Surrogate-model predictions

Fm-3m Ir(110) on P63/mcm Zr5Si3(0001) | ML-predicted r²SCAN+rVV10 | W_sep 6.21 J/m^2
cubic La(100)/tetragonal MoO2(100) | ML-predicted r²SCAN+rVV10 | W_sep 3.31 J/m^2
ThIr5(0001)/HfGe2(010) | ML-predicted r²SCAN+rVV10 | W_sep 4.88 J/m^2
R-3m As(0001) on Pm-3m PrHg(111) | ML-predicted r²SCAN+rVV10 | W_sep 1.84 J/m^2
SrSn2As2(0001)/cubic HfO2(111) | ML-predicted r²SCAN+rVV10 (remark: this method failed a lab check: work of separation) | W_sep 0.31 J/m^2
Zr3O(10-11)/ZrSi2(021) | ML-predicted r²SCAN+rVV10 | W_sep 3.3 J/m^2
Bi(0001) on TiO2(110) (rutile structure) | ML-predicted r²SCAN+rVV10 (remark: this method failed a lab check: a work of adhesion's change between two substrates) | W_sep 0.5 J/m^2
CaZrO3(100)/WSe2(0001) | ML-predicted r²SCAN+rVV10 | W_sep 0.39 J/m^2
YMg(111)/hexagonal GaN(10-10) | ML-predicted r²SCAN+rVV10 (remark: this method failed a lab check: work of separation) | W_sep 2.42 J/m^2
P4/mmm FePt(100) on F-43m AlP(100) | ML-predicted r²SCAN+rVV10 (remark: this method failed a lab check: work of separation) | W_sep 2.49 J/m^2
VNi3(112)/TbZn(111) | ML-predicted r²SCAN+rVV10 | W_sep 3.47 J/m^2
B-terminated MgB2(0001) covered by Fe(110) | ML-predicted r²SCAN+rVV10 (remark: this method has passed no lab check, and failed one on pairs that react) | W_sep 5.51 J/m^2
rhombohedral MoS2(0001)/AlGaAs2(112) [zincblende (110)] | ML-predicted r²SCAN+rVV10 | W_sep 0.25 J/m^2
RuB2(001)/CuGaSe2(101) | ML-predicted r²SCAN+rVV10 (remark: this method failed a lab check: work of separation) | W_sep 1.99 J/m^2
Pb(111) on TiO2(101) (anatase structure) | ML-predicted r²SCAN+rVV10 (remark: this method failed a lab check: a work of adhesion's change between two substrates) | W_sep 0.43 J/m^2
TmTl(110)/Nb6C5(11-1) | ML-predicted r²SCAN+rVV10 | W_sep 2.91 J/m^2
Pm-3m ScPt3(110) on Pnma Sb2S3(100) | ML-predicted r²SCAN+rVV10 (remark: this method failed a lab check: work of separation) | W_sep 1.8 J/m^2
ZnTe(111)B/rhombohedral Al2O3(0001) | ML-predicted r²SCAN+rVV10 | W_sep 0.7 J/m^2
Fm-3m Co2FeAl(110) on P63/mmc Hf3Al3C5(0001) | ML-predicted r²SCAN+rVV10 | W_sep 3.52 J/m^2
MoP(10-11)/LaTe(100) | ML-predicted r²SCAN+rVV10 | W_sep 1.88 J/m^2
AlB2(0001)/Na3As(10-10) | ML-predicted r²SCAN+rVV10 (remark: this method failed a lab check: work of separation) | W_sep 0.8 J/m^2
tetragonal PbTiO3(210)/ThS2(100) | ML-predicted r²SCAN+rVV10 | W_sep 1.25 J/m^2
LaSn3(111)/Pt2B(0001) | ML-predicted r²SCAN+rVV10 | W_sep 2.97 J/m^2
PaAs(100)/NiSi2(110) | ML-predicted r²SCAN+rVV10 | W_sep 1.91 J/m^2
LaPt2(111)/hexagonal GaN(0001)A | ML-predicted r²SCAN+rVV10 (remark: this method failed a lab check: work of separation) | W_sep 3.49 J/m^2
Ni5Ge3(100)/HfRu(100) | ML-predicted r²SCAN+rVV10 | W_sep 4.86 J/m^2
ZrGe(010)/Mg3Sb2(10-11) | ML-predicted r²SCAN+rVV10 (remark: this method failed a lab check: work of separation) | W_sep 1.5 J/m^2
TmTl(110)/Nb5Ge3(211) | ML-predicted r²SCAN+rVV10 | W_sep 2.52 J/m^2
P21/m TaSe3(001) on P63/mmc Ti(0001) | ML-predicted r²SCAN+rVV10 | W_sep 3.05 J/m^2
TaB(010)/Rb2S(110) | ML-predicted r²SCAN+rVV10 (remark: this method failed a lab check: work of separation) | W_sep 1.02 J/m^2
P63/mmc Nb2GaC(0001) on Pnma IrSi(101) | ML-predicted r²SCAN+rVV10 | W_sep 4.72 J/m^2
Ni3Si(100)/ZnGa2Se4(100) | ML-predicted r²SCAN+rVV10 (remark: this method failed a lab check: work of separation) | W_sep 2 J/m^2